# A fitted model's guesses for real and hypothetical materials (not calculations)

Calculations on PuRb2Cl6 [Cmc21] with ML-r²SCAN+U+rVV10 yield a net moment of 0.448 μB/atom.